The following values are all machine-learning estimates of the named functional's results, rather than calculations or measurements. Some random noise has been added.

Evaluating the dopant segregation energy (positive if the dopant prefers the semiconductor interior to every interface site) for one Zn atom in an interstitial position at the interface between La and Si(110) (remark: an idealized interface) with ML-estimated r2SCAN gives -1.9 eV.
For N on a host lattice site at the interface that SiGe3(001) forms with amorphous Ta0.8Zr0.2O2.4 (remark: an idealized interface; a learned potential made the glass), ML-estimated r2SCAN gives the segregation energy per dopant atom as about -1.37 eV.
For reference, the ML-estimated r2SCAN segregation energy for B on a host lattice site placed at the Y5Ge3-on-Ge(111) interface (remark: an idealized interface) is -0.52 eV.
We report the ML-estimated r2SCAN segregation energy (energy change on moving the dopant from inside the semiconductor to its most stable interface site) for an extra Ni atom between lattice sites at the Si(111) face beneath a layer of K (remark: an idealized interface) as about -0.4 eV.
For a system consisting of interstitial Co at the buried interface of amorphous Ta0.9Nb0.1O2.5-covered Si(001) (remark: an idealized interface; a learned potential made the glass), the ML-estimated r2SCAN segregation energy (minimum dopant energy over interface sites minus its energy within the semiconductor) is -0.5 eV.
Estimated bulk-to-interface segregation energy for P occupying one Si site at the interface of SiGe3(001) with an overlayer of amorphous Hf0.7Ga0.3O1.85 (remark: an idealized interface; a learned potential made the glass) (ML-estimated r2SCAN): -0.2 eV.
The ML-estimated r2SCAN prediction for the interface segregation energy (referenced to the dopant inside the semiconductor, negative if the best interface site attracts it) of the Zn interstitial at the interface between Ti3Sb and Si(001) (remark: an idealized interface) is -1.3 eV.
